Estimates for ideal, clean interfaces

| Crystal | Functional | Remark | W_sep [J m⁻²] |
|---|---|---|---|
| P-62m Pd2Si(10-10) on Cmcm ZrGe2(010) | ML-estimated r²SCAN+rVV10 | - | 2.8 |
| PtTe(0001) (R3̄m) with a Ti₂Se(010) (Pnnm) overlayer | ML-estimated r²SCAN+rVV10 | - | 1.6 |
| cobalt(II,III) oxide (100) (Fd3̄m) with a silicon(110) (Fd3̄m) overlayer | ML-estimated r²SCAN+rVV10 | - | 3.4 |
| indium monoselenide (0001) (R3m) with a rhenium(0001) (P6₃/mmc) overlayer | ML-estimated r²SCAN+rVV10 | this method failed a lab check: work of separation | 1 |
| P63/mmc Ti2GaN(0001) on P63/mmc MgMoN2(0001) | ML-estimated r²SCAN+rVV10 | this method failed a lab check: work of separation | 2.5 |
| NiMnSb(100) (F4̄3m) with a lanthanum dihydride (111) (Fm3̄m) overlayer | ML-estimated r²SCAN+rVV10 | - | 2.1 |
| Sr₄P₂O(110) (I4/mmm) with an IrGe(101) (Pnma) overlayer | ML-estimated r²SCAN+rVV10 | this method failed a lab check: work of separation | 1.2 |
| carbon(111) (Fd3̄m) with a xenon(100) (Fm3̄m) overlayer | ML-estimated r²SCAN+rVV10 | - | 0.4 |
| osmium diantimonide (010) (Pnnm) with a NbRuSb(110) (F4̄3m) overlayer | ML-estimated r²SCAN+rVV10 | - | 2.1 |
| RbErO₂(101̄4) (R3̄m) with a lanthanum aluminate (101̄4) (R3̄c) overlayer | ML-estimated r²SCAN+rVV10 | - | 1.1 |
| lutetium niobate (010) (C2/c) with a pentatungsten trisilicide (110) (I4/mcm) overlayer | ML-estimated r²SCAN+rVV10 | this method failed a lab check: work of separation | 1.4 |
| Hf(0001) on TaC(001) (rock salt structure) | ML-estimated r²SCAN+rVV10 | this method has passed no lab check, and failed one on pairs that react | 3.6 |
| ScAuSn(110) (F4̄3m) with a molybdenum ditelluride (001) (P2₁/m) overlayer | ML-estimated r²SCAN+rVV10 | this method failed a lab check: work of separation | 1 |
| Pm-3m BaMoO3(100) on F-43m TiNiSn(100) | ML-estimated r²SCAN+rVV10 | this method failed a lab check: work of separation | 2.5 |
| copper(II) sulfide (0001) (P6₃/mmc) with an YGa₂(0001) (P6/mmm) overlayer | ML-estimated r²SCAN+rVV10 | - | 4 |
| calcium fluoride (110) (Fm3̄m) with a Pt₃Ge(112) (I4/mcm) overlayer | ML-estimated r²SCAN+rVV10 | this method failed a lab check: work of separation | 0.8 |